Predictions of a model fitted to DFT for possibly hypothetical materials

Compound; Symmetry; System; Theory; Remark; Result
SrLa2O4; Fd-3m, no. 227; -; ML-r²SCAN+rVV10; -; energy of formation -3.5 eV/atom
Zr5Pd3; Pmmm, no. 47; -; ML-GGA-PBEsol; -; bulk modulus 135 GPa
Ca4Ag3Cd; Pmm2; neutral Ca vacancy, Ca-rich; ML-r2SCAN meta-GGA; -; defect formation energy 1.7 eV
Sr11CaLu24O48; Imm2; -; ML-r2SCAN meta-GGA; -; energy of formation -3.6 eV/atom
SrMgV13Zn2O21; Cmmm; -; ML-r²SCAN+U+rVV10; without LO-TO splitting; top optical phonon 656 cm-1
Ti3Al(0001)/trigonal GeO2(01-11) Schottky contact, coincidence cell 3; -; -; ML-r²SCAN+rVV10 with HSE06 band edges; this method failed a lab check; electron barrier 0.3 eV
B in Ir at 550 K; -; -; ML-r2SCAN meta-GGA; -; free energy of segregation to grain boundaries -1.7 eV
NiAl(110)/Si2N2O(010) interface; -; -; ML-r²SCAN+rVV10; this method failed a lab check; work of separation 1.9 J/m²
YIn3Te6; P4/ncc; -; ML-r²SCAN+rVV10; -; shear modulus 14 GPa
Sn5Bi3Te4Se3S; R3m, no. 160; -; ML-HSE06 hybrid DFT; -; predicted band gap 0.0 eV
V2CrSi; Ama2, no. 40; single Cr ↔ Si site swap, charge: 0; ML-r2SCAN meta-GGA; -; energy to exchange two nearby atoms 1.5 eV
Sr2Nb5O9(001)/Ca4Bi2O(001) Schottky contact; -; -; ML-r²SCAN+rVV10 with HSE06 band edges; this method failed a lab check; electron barrier 1.0 eV